Estimates for ideal, clean interfaces

compound	functional	remark	ideal work of separation (W_sep) [J/m²]
α2-Ti3Al (0001)/cuprite Cu2O (111) stack	ML-estimated r²SCAN+rVV10	this method failed a lab check: work of separation	4.4
orthorhombic Pd3S (001)/cubic DyH2 (110) stack	ML-estimated r²SCAN+rVV10	-	3.07